Crystal  Symmetry  Method  Result
MgAg2In  P4/mmm  ML-r2SCAN  plasma frequency 7.61 eV
Sr2RhGa2  C2/m  ML-r2SCAN  plasma frequency 2.94 eV
IrCd4  P63/mmc  ML-r2SCAN  plasma frequency 4.93 eV
Ti4BN  Imma  ML-r2SCAN  plasma energy in r2SCAN 2.29 eV